A machine-learned model estimated all of the following values to approximate the stated functional; they are not calculations or measurements. Some random noise has been added.

What does ML-HSE06 give for the neutral complex binding energy of zircon, ZrSiO4 containing C at a site normally held by O and a single Cl interstitial as nearest neighbours? 3.16 eV.
Density functional theory with ML-HSE06 puts the pairing energy (isolated neutral defects minus neutral pair, positive if bound) for the nearest-neighbour configuration of one Ag atom adsorbed on the sheet and Si on the Te sublattice in monolayer MoTe2 at about 2.17 eV.
Evaluating the neutral binding energy (referenced to the two isolated neutral defects, positive if pairing is favoured) for rutile TiO2 with one Pt atom in an interstitial position sitting right next to one O atom in an interstitial position with ML-HSE06 gives 1.8 eV.
If you need the complex binding energy (sum of the two neutral formation energies minus that of the neutral pair) for GeO2 (P42/mnm) with C substituting for O sitting right next to C occupying one O site, ML-HSE06 gives 1.7 eV.
If you need the neutral-pair binding energy for a pair of adjacent defects in θ-Al2O3 comprising the Si-on-O substitution and an interstitial Ta atom, ML-HSE06 gives 4.6 eV.
As for the Hf_C substitutional defect and one Au atom in place of a host C atom on neighbouring sites in diamond, the binding energy (energy released when two neutral defects form a neutral pair) with ML-HSE06 comes out at 1.3 eV.
Checked the ML-HSE06 association energy (energy released on pairing, with all species neutral) for the first-neighbour pair formed by interstitial W and a single Pd interstitial in hexagonal La2O3 and got about 1.05 eV.
Estimated pair binding energy (energy of the isolated neutral defects minus that of the neutral pair) for a vacancy on the O sublattice and interstitial Al in adjacent positions in the hexagonal La2O3 lattice (ML-HSE06): 0.64 eV.
The ML-HSE06 value of the pair binding strength (energy by which the neutral pair lies below its separate neutral constituents) for a pair of adjacent defects in wurtzite GaN comprising Hf at an interstitial site and Fe on the Ga sublattice is about 3.08 eV.
Note that the ML-HSE06 binding energy (energy released when two neutral defects form a neutral pair) for S occupying one C site with P occupying one C site as its nearest neighbour in 4H-SiC is 1.4 eV.
The value we adopt for the ML-HSE06 pair binding energy of C occupying one O site immediately neighbouring the N_O substitutional defect in TiO2 (P42/mnm) (remark: all defects neutral) is 2.3 eV.
